Machine-learning estimates, not calculations

2H-WSe2, nearest-neighbour configuration of substitutional Cl on the Se site and a single Li interstitial
functional: ML-predicted HSE06
stabilization energy of the pair in Cl_Se(+1) + Li_i(+1) → Cl_Se–Li_i(+2): -0.38 eV

rhombohedral LiTaO3, Sn_int(+2)
functional: ML-estimated r2SCAN
diffusion barrier: 1.53 eV

zinc-blende AlAs, one Mn atom in an interstitial position next to the Cu_i defect
functional: ML-HSE06
remark: shallow levels aren't counted
transition level below conduction band (0/-1): 0.05 eV

HfZrO4 (Pc), interstitial F beside Zn substituting for Hf, an ordered alloy
functional: estimated HSE06
binding energy (Fermi level at the conduction band's bottom): 0.13 eV

zinc-blende GaAs, Se_As substitutional defect as a nearest neighbour of Hf on the Ga sublattice
functional: estimated HSE06
neutral binding energy: 0.14 eV

zinc-blende ZnS, nearest-neighbor pair of a potassium atom at an interstitial site and a Mg_Zn substitution
functional: ML-HSE06
binding energy for all-neutral constituents: 0.15 eV

ferroelectric orthorhombic HfO2, Ni at an interstitial site with substitutional Zr on the Hf site as its nearest neighbour
functional: surrogate HSE06
binding energy (positive if they attract) (Zr_Hf(0) + Ni_i(-1) → Zr_Hf–Ni_i(-1)): 0.23 eV

4H-SiC (P63mc), Ca on Si's site next to F on C's site
functional: ML-estimated HSE06
remark: shallow levels aren't counted
transition level above valence band (+2/+1): 0.33 eV